Learned estimates of DFT results for possibly hypothetical materials (not calculations).

Compound & Space group & Theory & Plasma energy ħω_p [eV] \\
\hline
YZrTaVPd & R3m & ML-r2SCAN & 2.79 \\
Lu2CrNi3Ir4 & P-31m & ML-r2SCAN & 2.96 \\
LuCu6O8Br & Fm-3m & ML-r2SCAN & 1.25 \\
Ni12CuSb3 & P4/mmm & ML-r2SCAN & 2.19 \\